# Machine-learning estimates (not first-principles results)

compound	symmetry	method	resistivity ρ at 300 K [μΩ cm]
CuGa₇La₂	R3	ML-DFT (r2SCAN)	38.9
AsBiCuSbTe	Pmmm	ML-DFT (r2SCAN)	43.7